# Learned estimates of DFT results for real and hypothetical materials (not simulated directly)

With ML-r²SCAN, we obtain for In4La4NaS13Sn (P1, #1) an effective mass (holes) of 5 m_e. Calculations on Ba4O12V3Zr (C2, #5) with ML-r²SCAN+U yield an effective mass (holes) of 6 m_e. Calculations on Rb2Sb4S7 (P21/c) with ML-r²SCAN yield an effective mass (holes) of 2.1 m_e. With ML-r²SCAN+rVV10, we obtain for SnGeClF3 (P213) an effective mass (holes) of 4 m_e. With ML-r²SCAN+U, we obtain for CaH6Mg2O6 (P21/c, #14) an effective mass (holes) of 5 m_e. Calculations on C6H12Cl4Hg2O4 (Fddd) with ML-r²SCAN+rVV10 yield an effective mass (holes) of 4 m_e. Calculations on Na2LiCuO2 (P42/mnm) with ML-r²SCAN yield an effective mass (holes) of 8 m_e. With ML-r²SCAN, we obtain for Ba6Sc2Ga4O15 (P2/c) an effective mass (holes) of 6 m_e. With ML-HSE06 with spin-orbit coupling where it matters, averaged at 300 K, over all directions, we obtain for Mg9Ag16Sn6Hg3Ge2Se36 (I4/mmm) (carriers: holes) an average hole effective mass (HSE06) of 0.7 m_e. With ML-r²SCAN, we obtain for Rb2BaVSe6 (R-3) an effective mass (holes) of 1.7 m_e. With ML-r²SCAN, we obtain for HfLi2O6Rh2 (C2/m, #12) an effective mass (holes) of 5 m_e. With ML-r²SCAN, we obtain for Ba2In2Se5 (Pmm2, #25) an effective mass (holes) of 0.9 m_e. With ML-r²SCAN+rVV10, we obtain for Br18Cd3KRb2Sc3 (P-1, #2) an effective mass (holes) of 6 m_e. Calculations on Br2Zn (Pna21, #33) with ML-r²SCAN+rVV10 yield an effective mass (holes) of 2.3 m_e. With ML-r²SCAN+rVV10, we obtain for Cl8CsHg2V (P-1, #2) an effective mass (holes) of 15 m_e. Calculations on LaScSe3 (Imm2, #44) with ML-r²SCAN+rVV10 yield an effective mass (holes) of 0.5 m_e.